Machine-learning estimates, not calculations

When the potassium-sodium pair (K_i–Na_i) in baddeleyite-type hafnium oxide is calculated with surrogate hybrid DFT (HSE06), the binding energy (positive if they attract) (Fermi level at the conduction band's bottom) is 0.3 eV.